Approximate values from a learned model for materials that may not exist (not simulated directly).

Ba2Ir(OLi)8 (space group P21/c); ML-r2SCAN and HSE06; position of the strongest infrared absorption band 547 1/cm
NaGdMgWO6 (space group Pn-3m); ML-r²SCAN; position of the strongest infrared absorption band 389 1/cm